Estimates, from a fitted model

Columns: ML-estimated band-gap energy [eV]; ML-estimated relative permittivity; ML-estimated modulus of elasticity [gigapascals]
ErSbMo₂O₉: 2.89, 13.0, 77
Cu₂Sn₄P₂S₉: 1.90, 20.1, 43.3
CsTa₀.₁Nb₀.₉O₃: 3.71, 26.9, 62
Si5Te8Au: 0.83, 15.6, 33.8
GaNb₂.₄₉Ta₀.₅₁Se₆: 0.14, 17.9, 98
In₁₅.₄₆Bi₁₀.₅₄S₃₈: 1.42, 35.1, 53
Be₂GeZrP₄: 1.10, 15.1, 118
Br₇.₇₆I₀.₂₄Nb₃: 0.45, 8.2, 37.3
KSmO₃: 4.06, 13.2, 83
Sr₀.₃Ba₁.₇TeO: 2.89, 13.9, 48.7
Cs₂Cd₀.₇Hg₀.₃Br₄: 3.66, 6.8, 14.0
AgMg₂GaTe₄: 1.90, 8.8, 39.7
NiFe₀.₉₅₂S₀.₉₅₂N₀.₉₉Br₀.₀₁: 0.47, 16.7, 135
NaZnN: 1.43, 13.2, 128
HfSe₀.₃S₁.₇: 1.67, 26.9, 65
Ti2SO7: 3.31, 20.5, 112
K₄Cs₆ZnS₆: 3.04, 8.3, 21.8
Cu₂Sn₀.₁₈Si₀.₈₂S₃: 1.99, 10.1, 85
CsSnO1.5Br1.5 (Pm-3m): 2.34, 12.6, 51
As₂Se₀.₁₈Te₂.₈₂: 0.69, 184, 48.6
Li₁.₉Rb₀.₁TeS₃ (P2₁/c): 2.03, 14.5, 38.0
NaLaSe₃: 1.77, 16.3, 41.5
PbCu2O4: 1.17, 16.2, 109
CsErZnS₃: 3.33, 10.6, 51